| crystal | space group | system | theory | result |
|---|---|---|---|---|
| monoclinic CrSiO₃ | C2/c | (110)-oriented surface | ML-RPBE | energy of adsorption of OH (GGA-RPBE) -0.70 eV |
| monoclinic AgKZnSiS₄ | Pc | (210)-oriented surface | ML-RPBE | RPBE adsorption energy of N 2.03 eV |
| orthorhombic Rh₂SiBi | Pmc2₁ | (110)-oriented surface | ML-RPBE | energy of adsorption of OOH (GGA-RPBE) 3.32 eV |
| MnCo4Ge6 | I-42m | (001) surface | ML-r2SCAN meta-GGA | fluorine adsorption energy calculated with the r²SCAN functional -0.94 eV |
| tetragonal Lu₃MgRu₂ | P4/mmm | (115)-oriented surface | an ML model of the study of adsorption in HSE06+D4 (starting from r²SCAN+rVV10's structures) | HSE06+D4 adsorption energy of oxygen -2.69 eV |
| Zr6In2C | P4/mmm | (001) surface | an ML model of the study of adsorption in HSE06 (starting from r²SCAN+rVV10's structures) | energy of hydrogen adsorption with the Heyd–Scuseria–Ernzerhof (HSE06) functional -1.01 eV |
| tetragonal Ta₂Pd₃ | I4/mmm | (114)-oriented surface | an ML model of the study of adsorption in HSE06 (starting from r²SCAN+rVV10's structures) | energy of oxygen adsorption with the Heyd–Scuseria–Ernzerhof (HSE06) functional -2.24 eV |
| orthorhombic Ga₉Ir₅Ru | Cmcm | (010)-oriented surface | ML-r2SCAN meta-GGA | sulfur adsorption energy calculated with the r²SCAN functional -0.94 eV |
| monoclinic CaIn₂O₄ | P2₁ | (101̄)-oriented surface | an ML model of the study of adsorption in HSE06 (starting from r²SCAN's structures) | energy of hydrogen adsorption with the Heyd–Scuseria–Ernzerhof (HSE06) functional -0.31 eV |
| cubic Rh₂SiIn | Fm3̄m | (110)-oriented surface | ML-RPBE | RPBE adsorption energy of H -0.11 eV |
| monoclinic NiPt₈Cu₂ | C2/m | (221̄)-oriented surface | an ML model of the study of adsorption in HSE06 (starting from r²SCAN's structures) | energy of hydrogen adsorption with the Heyd–Scuseria–Ernzerhof (HSE06) functional -0.67 eV |
| hexagonal FeAl₂Si | P6₃/mmc | (0001)-oriented surface | ML-RPBE | RPBE adsorption energy of H -0.52 eV |